Approximate values from a learned model for real and hypothetical materials.

When the Ge/Hg₀.₅Mg₀.₅S heterojunction, (001) orientation, at the in-plane lattice constant of InAs is calculated with ML-HSE06 + spin-orbit coupling (remark: this method failed a lab check), the electron barrier from Ge into Hg₀.₅Mg₀.₅S is 0.12 eV. We ran ML-r2SCAN on La₂RuBaGe₂ (space group P4̄m2, No. 115) and found that its formation energy per atom is -0.64 eV atom⁻¹.